Ca<sub>8</sub>Pt<sub>2</sub>Si [P-42<sub>1</sub>m] by ML-r2SCAN → product of resistivity and electron mean free path along the most favourable axis 34.3 ×10⁻¹⁶ Ω m²